# Surrogate-model predictions

1. GaAs<sub>1−x</sub>P<sub>x</sub> (x = 0.375)/Ge interface, (001) orientation, at the in-plane lattice constant of In<sub>0.34</sub>Al<sub>0.66</sub>As: ML-HSE06 + spin-orbit coupling (remark: this method failed a lab check) valence band lineup (first layer measured from the second layer) -0.58 eV
2. In0.6875Al0.3125As0.8125P0.1875/Si0.875Sn0.125 on Si(001): ML-HSE06 + spin-orbit coupling (remark: this method failed a lab check) valence band lineup (first layer measured from the second layer) -0.04 eV
3. Hg0.0625Zn0.9375Se0.5Te0.5/InSb on In0.25Al0.75Sb(001): ML-HSE06 + spin-orbit coupling (remark: this method failed a lab check) valence band lineup (first layer measured from the second layer) -0.89 eV
4. Mg<sub>0.125</sub>Cd<sub>0.0625</sub>Zn<sub>0.8125</sub>O/Mg<sub>x</sub>Zn<sub>1−x</sub>O (x = 0.1875) interface, (0001) orientation, at the in-plane lattice constant of ZnO: ML-HSE06 + spin-orbit coupling (remark: this method failed a lab check) valence band lineup (first layer measured from the second layer) 0.09 eV
5. In0.8125Ga0.1875As/InAs0.375P0.625 on GaAs(001): ML-HSE06 + spin-orbit coupling (remark: this method failed a lab check) valence band lineup (first layer measured from the second layer) 0.30 eV
6. Hg<sub>x</sub>Cd<sub>1−x</sub>Te (x = 0.25)/MgTe interface, (001) orientation, at the in-plane lattice constant of CdTe: ML-HSE06 + spin-orbit coupling (remark: this method failed a lab check) valence band lineup (first layer measured from the second layer) 0.80 eV
7. Ge<sub>1−x</sub>Sn<sub>x</sub> (x = 0.0625)/Al<sub>0.0625</sub>Ga<sub>0.9375</sub>As<sub>0.375</sub>Sb<sub>0.625</sub> interface, (001) orientation, at the in-plane lattice constant of InP: ML-HSE06 + spin-orbit coupling (remark: this method failed a lab check) valence band lineup (first layer measured from the second layer) 0.21 eV
8. InAs/In<sub>0.6875</sub>Al<sub>0.25</sub>Ga<sub>0.0625</sub>As<sub>0.6875</sub>Sb<sub>0.3125</sub> interface, (001) orientation, at the in-plane lattice constant of InP: ML-HSE06 + spin-orbit coupling (remark: this method failed a lab check) valence band lineup (first layer measured from the second layer) -0.22 eV